All results below come from a machine-learned surrogate that estimates what the named method would give; none is a calculation or measurement. Some random noise has been added.

Density functional theory with ML-predicted HSE06 puts the defect-defect binding energy for the nearest-neighbour pair of the Y_Sc substitutional defect and an interstitial Ti atom in Sc2O3 (Ia-3) (remark: all defects neutral) at 0.87 eV.
The ML-predicted HSE06 value of the pairwise binding energy for Cr occupying one W site and one Cl atom in place of a host S atom side by side in WS2 (P63/mmc) (remark: all defects neutral) is 1.33 eV.
For the association energy (energy released on pairing, with all species neutral) of substitutional Sb on the S site and a single Mo adatom side by side in monolayer WS2, ML-predicted HSE06 yields 1.1 eV.
[ML-predicted HSE06] The pair binding strength (energy by which the neutral pair lies below its separate neutral constituents) for bulk hexagonal BN with Pt substituting for B sitting right next to the Cu_i defect is 2.51 eV.
This section concerns an interstitial Ni atom adjacent to Ca on the Mg sublattice in MgO, whose defect-pair binding energy (all species neutral, positive for attraction) in ML-predicted HSE06 is 1.12 eV.
This section concerns the 1NN complex of Ag at an interstitial site with one Cu atom in place of a host Ce atom in fluorite CeO2 (remark: all defects neutral), whose defect-pair binding energy in ML-predicted HSE06 is 4.0 eV.
The binding energy (energy released when two neutral defects form a neutral pair) obtained with ML-predicted HSE06 for Li occupying one Ga site and substitutional S on the Sb site on neighbouring sites in GaSb is 1.6 eV.
Going by ML-predicted HSE06, the binding energy (separated minus paired, all defects neutral) for Si2N2O (Cmc21) with a single Ti interstitial sitting right next to Pt at a site normally held by N should be 3.00 eV.
According to ML-predicted HSE06, the binding energy for In occupying one Ga site immediately neighbouring Ag substituting for Ga in GaN (P63mc) (remark: all defects neutral) equals 0.1 eV.
For the neutral-state binding energy of the nearest-neighbour configuration of interstitial Pt and the O_i defect in SnO2 (P42/mnm), ML-predicted HSE06 yields about 1.7 eV.
Property: complex binding energy (sum of the two neutral formation energies minus that of the neutral pair); system: a complex of the Cu interstitial and Ti occupying one Y site at nearest-neighbour separation in bixbyite Y2O3; ML-predicted HSE06 value: 0.82 eV.
Checked the ML-predicted HSE06 binding energy (drop in energy from two distant neutral defects to one neutral pair) for a defect pair in SiC (P63mc) with the Te_C substitutional defect next to a single Na interstitial and got about 0.03 eV.
The ML-predicted HSE06 result for the pairing energy (isolated neutral defects minus neutral pair, positive if bound) of O at a site normally held by As in the first coordination shell of one Au atom in place of a host Al atom in AlAs is about 2.6 eV.
The binding energy (cost of moving the two defects far apart, all species neutral) obtained with ML-predicted HSE06 for the nearest-neighbour configuration of a vacancy left by a missing O atom and Se on the O sublattice in quartz-type GeO2 is 0.5 eV.
The ML-predicted HSE06 data give the defect-pair binding energy for the Mo_Y substitutional defect paired with H substituting for O at nearest-neighbour distance in Y2O3 (Ia-3) (remark: all defects neutral) as -0.05 eV.
